Surrogate-model predictions

Within ML-r2SCAN+rVV10, a film of TaRu(110) [P4/mmm] on TaSb2(10-1) [C2/m] is found to have a work of separation of 2.49 J/m².
Within ML-r2SCAN+rVV10, a film of CrI3(0001) [R-3] on CaZn2As2(0001) [P-3m1] is found to have a work of separation of 0.38 J/m².
Within ML-r2SCAN+rVV10, a film of HoTl(110) [Pm-3m] on Nb2C(201) [Pnma] is found to have a work of separation of 3.12 J/m².
a film of Ta2AlC(0001) [P63/mmc] on MoO2(010) [P21/c] was studied in ML-r2SCAN+rVV10, where its work of separation equals 3.68 J/m².
a film of Rh2P(110) [Fm-3m] on TiB2(0001) [P6/mmm] was studied in ML-r2SCAN+rVV10, where its work of separation equals 5.33 J/m².
Within ML-r2SCAN+rVV10, a film of Dy(0001) [P63/mmc] on MoTe2(001) [P21/m] is found to have a work of separation of 1.94 J/m².
a film of Ir(110) [Fm-3m] on VIr3(111) [Pm-3m] was studied in ML-r2SCAN+rVV10, where its work of separation equals 5.3 J/m².
Within ML-r2SCAN+rVV10, a film of LaZn5(10-10) [P6/mmm] on BaO(100) [Fm-3m] (remark: this method failed a lab check: work of separation) is found to have a work of separation of 0.93 J/m².